Ba2Bi2O5 (space group P21/c); ML-r2SCAN; effective mass of the electron polaron: 1.02 m0
CsSb(AsO4)2 (space group P-3); ML-r2SCAN; effective mass of the electron polaron: 1.40 m0
K5In13As10S3 (space group I-4); ML-r²SCAN+rVV10 and r²SCAN; effective mass of the electron polaron: 0.147 m0
CaAlGeH (space group P3m1); ML-r2SCAN; effective mass of the electron polaron: 0.41 m0